# Properties predicted by machine learning for real and hypothetical materials

fcc Ga, dilute Zn dopant by ML-r²SCAN -> heat of solution from its element 0.18 eV
V (P63/mmc), dilute Co dopant by ML-r²SCAN -> heat of solution from its element -0.10 eV